It is known that Er3B(SO)3 has an ML-estimated bandgap of 2.16 electron volts.